Surrogate-model predictions (not simulated directly)

an ML model of a dielectric-dependent hybrid + SOC run on interface of PbSnO₃ with LaₓBi₁₋ₓScO₃ (x = 0.5), pseudomorphic on KNbO₃(001) (remark: this method failed a lab check) finished: electron barrier from the first layer into the second = 1.01 eV
ML-r²SCAN+rVV10 run on La₄N₂Te₃ (C2/m) finished: formation energy = -1.85 eV per atom
ML-DFT-r2SCAN run on SrPrSi₂PbW₄ (R3m) finished: resistivity at 300 K = 49 μΩ cm
ML-r²SCAN+rVV10 run on Tl (0001) on a HfSi₂ (101) (C49 structure) substrate (remark: this method failed a lab check) finished: work of separation = 1.20 J/m²
ML-r²SCAN+rVV10 run on Ba₂LaRh₄ intermetallic (R3̄m), (0001) slab finished: work function = 2.38 eV
ML-DFT-HSE06 run on AgNO3 (R3c), Dy on Ag's site (remark: further charges may be stable; 4f levels left out) finished: transition level above valence band (0/-1) = 3.17 eV
ML-r²SCAN+rVV10 with HSE06 band edges run on rhombohedral ZnTiO₃ (0001)/cubic BaS (100) interface finished: valence offset (film less substrate) = -1.75 eV
ML-DFT-r2SCAN run on Y₀.₆₆O₀.₃₄ glass (remark: a learned potential made the glass) finished: formation energy = -1.90 eV/atom
ML-r²SCAN+rVV10 run on amorphous Si42K36Na22 oxide (remark: a learned potential made the glass) finished: formation energy = -2.63 eV/atom
ML-DFT-r2SCAN run on Sc₂TeSe₂ (123) (Immm) finished: ionization potential = 5.50 eV
ML-DFT-r2SCAN run on BaY₂Ni₄Fe₂ intermetallic (C2/m) finished: bulk modulus = 75 GPa
ML-r²SCAN and r²SCAN+rVV10 run on potassium tantalum sulfide (KTaS₄) (C2/c) finished: electronic permittivity = 5.51
ML-r²SCAN+rVV10 with HSE06 band edges run on C2/c Nb2O5(001) on R-3m B(01-12) finished: valence offset (film less substrate) = -3.42 eV
ML-DFT-PBEsol run on hafnium gadolinium arsenide (HfGdAs) (P4/nmm), (210) slab finished: work function = 3.46 eV
ML-DFT-r2SCAN run on molybdenum phosphide (Mo₂P₃) (P6₃/mcm), (112̄4) slab finished: work function = 4.83 eV
an ML model of a dielectric-dependent hybrid + SOC run on interface of NaNbO₃ with PbHfO₃, pseudomorphic on SrSnO₃(001) (remark: this method failed a lab check) finished: hole barrier from the first layer into the second = -0.64 eV
ML-DFT-HSE06 run on AcCuSbH (P3m1) finished: predicted band gap = 0.78 eV
ML-r²SCAN+rVV10 run on rubidium arsenide (Rb₂As₅) (P2₁2₁2₁) finished: hole mass = 2.53 m_e
ML-DFT-r2SCAN run on amorphous SiO₂/HfO₂ stack with an oxide layer whose cations are 75% zirconium and 25% bismuth (remark: a learned potential made the glass; this method failed a lab check; the HfO2 is largely crystalline) finished: threshold shift = -0.282 V
ML-r²SCAN+rVV10 with HSE06 band edges run on pyrochlore Ca₂Ta₂O₇ (110)/orthorhombic Ca₂SiO₄ (100) interface finished: valence offset (film less substrate) = 1.15 eV
ML-r²SCAN with HSE06's shift run on amorphous Ge30Hf19Te51 (remark: a learned potential made the glass; this method failed a lab check) finished: predicted Tauc gap = 0.94 eV
ML-DFT-r2SCAN run on CsSiB₃O₇ (Pna2₁), temp. 300 K finished: isotopically pure lattice thermal conductivity = 1.47 W/(m K)
ML-DFT-r2SCAN run on W₀.₆₇Ti₀.₂₇Zr₀.₀₆O₂.₆₇ glass (remark: a learned potential made the glass) finished: static dielectric constant = 13.9
ML-DFT-r2SCAN run on tin palladium platinum sulfide (Sn₃Pd₄Pt₃S₁₆) (Pbam) finished: static dielectric constant = 12.5